Learned estimates of DFT results for real and hypothetical materials (not calculations).

Crystal & Functional & Remark & Conduction-band offset (film minus the substrate) [eV] \\
\hline
hexagonal MoTe2 (0001) on CdTe (110) & ML-r2SCAN+rVV10 with HSE06 band edges & - & 0.24 \\
RbI (100) on cubic CdS (110) & ML-r2SCAN+rVV10 with HSE06 band edges & - & 1.99 \\
K2S (111) on Si2CN4 (100) & ML-r2SCAN+rVV10 with HSE06 band edges & - & -1.25 \\
SrAl4O7 (001) on orthorhombic CsPbBr3 (010) & ML-r2SCAN+rVV10 with HSE06 band edges & - & 1.59 \\
P63/mmc LaSeF(10-10) on Fd-3m Ge(100) & ML-r2SCAN+rVV10 with HSE06 band edges & - & -0.03 \\
Fm-3m PbS(111) on R-3 BiI3(01-12), fit 2 & ML-r2SCAN+rVV10 with HSE06 band edges & - & 0.53 \\
Y2S3 (10-1) on BiOI (001) & ML-r2SCAN+rVV10 with HSE06 band edges & - & 1.40 \\
Fm-3m PbSe(100) on F-43m DyNiSb(110) & ML-r2SCAN+rVV10 with HSE06 band edges & 4f levels left out & -0.64 \\
CdTe (100) on cubic ZnS (110) & ML-r2SCAN+rVV10 with HSE06 band edges & - & -0.92 \\
Nd2O2S (0001) on ZnIn2Te4 (100) & ML-r2SCAN+rVV10 with HSE06 band edges & 4f levels left out & 2.37 \\
CaTiO3 (100) on IrF3 (01-12) & ML-r2SCAN+rVV10 with HSE06 band edges & - & -0.90 \\
P-3m1 Sm2O2S(0001) on Fd-3m Si(110), fit 3 & ML-r2SCAN+rVV10 with HSE06 band edges & 4f levels left out & 0.52 \\
SrSe (100) on FeSi (100) & ML-r2SCAN+rVV10 with HSE06 band edges & - & 0.48 \\
RbLaSe2 (10-11) on Zn2PN3 (100) & ML-r2SCAN+rVV10 with HSE06 band edges & - & -1.31 \\
Li2S (111) on In2Ge2O7 (110) & ML-r2SCAN+rVV10 with HSE06 band edges & - & 2.58 \\
MgBr2 (0001) on InSe (0001) [P63/mmc] & ML-r2SCAN+rVV10 with HSE06 band edges & - & 2.14 \\
RbHoS2 (0001) on Cs2SnCl6 (111) & ML-r2SCAN+rVV10 with HSE06 band edges & 4f levels left out & 2.43 \\
Ge2ON2 (110) on RbN3 (112), lattice match 2 & ML-r2SCAN+rVV10 with HSE06 band edges & - & -1.43 \\
NdGaO3 (110) on Ba2ZrO4 (001) & ML-r2SCAN+rVV10 with HSE06 band edges & 4f levels left out & 0.18 \\
BeS (110) on AlInN2 (110) [wurtzite (10-10)], lattice match 2 & ML-r2SCAN+rVV10 with HSE06 band edges & - & 1.72 \\
CuInO2 (01-12) on BaSnO3 (100) & ML-r2SCAN+rVV10 with HSE06 band edges & - & 0.90 \\
CsAgO (110) on ZnO (0001)B & ML-r2SCAN+rVV10 with HSE06 band edges & - & 0.44 \\
Hg3S2Cl2 (100) on La4Ti3O12 (10-14) & ML-r2SCAN+rVV10 with HSE06 band edges & - & -1.38 \\
Cm ScAl3N4(010) [wurtzite (11-20)] on I4/mmm CsAuCl3(100), fit 2 & ML-r2SCAN+rVV10 with HSE06 band edges & - & 3.69 \\